Machine-learning estimates, not calculations

Crystal	Symmetry	System	Functional	Equilibrium binding energy at the conduction band's bottom [eV]
C	Fd-3m	K_i-Na_i complex	ML-HSE06	0.62